Estimates, from a fitted model

Columns: ML-estimated thermal conductivity [W/(m K)]; ML-estimated atomic volume [Å³]; ML-estimated Debye temperature Θ_D [K]
YNiSb0.85Bi0.15 [F-43m]: 2.4 21.1 332
EuS0.672O0.288: 2.2 23.7 276
AlCuZr: 17 16.65 381
Ag<sub>6</sub>KS<sub>8</sub>Si: 0.30 22.2 194
AgO<sub>3</sub>SbSeSi: 0.77 17.14 242
F<sub>3</sub>NaSr: 2.9 14.97 391
GaGeSe3 [R-3]: 1.9 24.1 206
CoO<sub>3</sub>Zr: 4.5 11.24 516
MgSb2S4: 1.4 24.1 223
MgSe<sub>6</sub>Ta<sub>2</sub>: 3.0 22.8 198
TlBiO<sub>0.8</sub>S<sub>1.2</sub>: 0.75 23.5 153
Cd<sub>0.97</sub>Zn<sub>0.03</sub>S: 9 24.9 218
C0.9975Te0.0025: 1800 5.76 2157
BiS<sub>3</sub>Tl<sub>3</sub>: 0.40 27.5 123
Tl<sub>0.009</sub>Na<sub>0.291</sub>TaS<sub>2</sub>: 2.6 19.66 232
C<sub>2</sub>Cl<sub>10</sub>Cr<sub>2</sub>N<sub>2</sub>O<sub>7</sub>: 1.6 20.7 202
H<sub>6</sub>O<sub>2</sub>Sn: 2.5 11.12 266
LaNaO<sub>6</sub>Zr<sub>2</sub>: 2.4 13.49 513
Be<sub>4</sub>MoO<sub>7</sub>: 7.1 9.80 668
As<sub>2</sub>BeSi: 63 18.75 457
Ca2ZrTe4: 1.0 32.1 194
Bi<sub>2</sub>GeSe<sub>4</sub> [R-3m, No. 166]: 0.77 26.4 179
B6SbP5: 110 12.58 807
Hg<sub>3</sub>Mg<sub>2</sub>Se<sub>5</sub>: 0.79 27.0 165